Estimated by a model fitted to DFT

Within ML-HSE06, the Be_Si-O_C complex in 3C-SiC is found to have a binding energy of the pair in charge state 0 of 3.46 eV.

Within estimated HSE06, Ag on Hf's site next to interstitial Co in monoclinic HfO2 (P21/c) is found to have a binding energy for all-neutral constituents of 6.72 eV.

Within ML-predicted HSE06, Fe on Ga's site next to interstitial N in β-Ga2O3 (remark: shallow levels aren't counted) is found to have a 0/-1 charge-state transition energy above the VBM of 2.92 eV.

Within estimated HSE06, the Ti_Al-Mn_i pair in wurtzite AlN (P63mc) is found to have a binding energy (positive if they attract) (Fermi level at the valence band's top) of -1.68 eV.